Estimated by a model fitted to DFT

Within ML-predicted r2SCAN+rVV10, tetragonal PdHg(110) on a cubic GaP(110) substrate (remark: this method failed a lab check: work of separation) is found to have a W_sep of 1.21 J/m^2.
P6/mmm LaCu2(0001) on R3m Sb2TeSe2(0001) was studied in ML-predicted r2SCAN+rVV10 (remark: this method failed a lab check: work of separation), where its W_sep equals 1.54 J/m^2.
Within ML-predicted r2SCAN+rVV10, cubic ScAl3(110) on a hexagonal Nb2GaC(0001) substrate is found to have a W_sep of 3.62 J/m^2.
cubic HoTl(100) on a cubic KZnF3(100) substrate was studied in ML-predicted r2SCAN+rVV10 (remark: this method failed a lab check: work of separation), where its W_sep equals 3.11 J/m^2.
Within ML-predicted r2SCAN+rVV10, orthorhombic SrSnO3(001) on an orthorhombic YScO3(001) substrate is found to have a W_sep of 3.31 J/m^2.
Within ML-predicted r2SCAN+rVV10, orthorhombic Ir2Si(100) on a cubic ZnTe(100) substrate (remark: this method failed a lab check: work of separation) is found to have a W_sep of 1.93 J/m^2.
Within ML-predicted r2SCAN+rVV10, Ir(001) on Sc2Si2O7(110) (thortveitite structure) (remark: this method failed a lab check: a work of adhesion's change between two substrates) is found to have a W_sep of 1.18 J/m^2.
Within ML-predicted r2SCAN+rVV10, hexagonal MoN(11-20) on a cubic SrHg(111) substrate is found to have a W_sep of 2.19 J/m^2.
cubic MgPd(110) on a hexagonal NaO(10-10) substrate was studied in ML-predicted r2SCAN+rVV10 (remark: this method failed a lab check: work of separation), where its W_sep equals 1.34 J/m^2.
Within ML-predicted r2SCAN+rVV10, hexagonal YSi2(10-11) on a trigonal MgI2(0001) substrate (remark: this method failed a lab check: work of separation) is found to have a W_sep of 0.23 J/m^2.
Within ML-predicted r2SCAN+rVV10, the Sn-terminated CaSnO3(010)/Pb(111) interface (remark: this method failed a lab check: a work of adhesion's change between two substrates) is found to have a W_sep of 0.83 J/m^2.
Within ML-predicted r2SCAN+rVV10, tetragonal Ti2N(110) on a cubic NiMnSb(111) substrate is found to have a W_sep of 3.6 J/m^2.
Within ML-predicted r2SCAN+rVV10, tetragonal Ni2B(211) on an orthorhombic Sr3SiO(010) substrate (remark: this method failed a lab check: work of separation) is found to have a W_sep of 1.78 J/m^2.
hexagonal ThNi2(0001) on a cubic MgO(100) substrate was studied in ML-predicted r2SCAN+rVV10 (remark: this method failed a lab check: work of separation), where its W_sep equals 1.03 J/m^2.
Within ML-predicted r2SCAN+rVV10, orthorhombic Nb2C(011) on a tetragonal Sn(100) substrate is found to have a W_sep of 2.33 J/m^2.
Within ML-predicted r2SCAN+rVV10, cubic HoRh(100) on a tetragonal Ca4Sb2O(001) substrate (remark: this method failed a lab check: work of separation) is found to have a W_sep of 2.02 J/m^2.
Within ML-predicted r2SCAN+rVV10, monoclinic Pt5Se4(001) on a hexagonal TaSi2(10-10) substrate is found to have a W_sep of 2.57 J/m^2.
Pm-3m Sc3InN(111) on P63mc ZnO(0001)A was studied in ML-predicted r2SCAN+rVV10 (remark: this method failed a lab check: work of separation), where its W_sep equals 4.74 J/m^2.
orthorhombic CrB(010) on a TaN(11-20) [P-6m2] substrate was studied in ML-predicted r2SCAN+rVV10, where its W_sep equals 5.21 J/m^2.
orthorhombic V3B4(001) on a cubic MgO(100) substrate was studied in ML-predicted r2SCAN+rVV10 (remark: this method failed a lab check: work of separation), where its W_sep equals 2.98 J/m^2.
Pm-3m ThTe(100) on Cmcm YGe(001) was studied in ML-predicted r2SCAN+rVV10, where its W_sep equals 2.26 J/m^2.
Within ML-predicted r2SCAN+rVV10, cubic Cr(110) on an orthorhombic BaBr2(001) substrate (remark: this method failed a lab check: work of separation) is found to have a W_sep of 0.76 J/m^2.
monoclinic Ni3Sn4(100) on an orthorhombic YGe3(001) substrate was studied in ML-predicted r2SCAN+rVV10, where its W_sep equals 2.4 J/m^2.
orthorhombic AuSn4(010) on a cubic HfRu(110) substrate was studied in ML-predicted r2SCAN+rVV10, where its W_sep equals 2.57 J/m^2.
Within ML-predicted r2SCAN+rVV10, Pnma TiSi(001) on I-42d CuAlS2(101) (remark: this method failed a lab check: work of separation) is found to have a W_sep of 1.45 J/m^2.
Within ML-predicted r2SCAN+rVV10, trigonal NiTe2(0001) on a cubic C(111) substrate (remark: this method failed a lab check: work of separation) is found to have a W_sep of 2.35 J/m^2.
cubic MgAg(100) on a cubic SnTe(110) substrate was studied in ML-predicted r2SCAN+rVV10 (remark: this method failed a lab check: work of separation), where its W_sep equals 1.01 J/m^2.
Within ML-predicted r2SCAN+rVV10, Fm-3m PtIn2(111) on Pm-3m TlBr(110) (remark: this method failed a lab check: work of separation) is found to have a W_sep of 0.6 J/m^2.
hexagonal ZrB2(11-20) on a monoclinic YTaO4(001) substrate was studied in ML-predicted r2SCAN+rVV10 (remark: this method failed a lab check: work of separation), where its W_sep equals 1.7 J/m^2.
orthorhombic Ir2Si(010) on a tetragonal CoPt(001) substrate was studied in ML-predicted r2SCAN+rVV10, where its W_sep equals 5.37 J/m^2.
orthorhombic Ca3VN3(010) on a cubic ZnTe(111)A substrate was studied in ML-predicted r2SCAN+rVV10, where its W_sep equals 0.85 J/m^2.
cubic PrHg(110) on a cubic Co2FeAl(111) substrate was studied in ML-predicted r2SCAN+rVV10, where its W_sep equals 3.06 J/m^2.